# A fitted model's guesses for materials that may not exist

When interstitial S in Mg4FeS5 in R-3m is calculated with ML-HSE06 (remark: further charges may be stable), the charge-state transition level (+1/0) referenced to the VBM is 0.38 eV.